Estimates from a network trained on simulations for materials that may not exist (not simulated directly):

According to ML-r²SCAN, MgAlSiN3 (#9) (at 300 K) has an isotopically pure lattice thermal conductivity of 72 W m-1 K-1.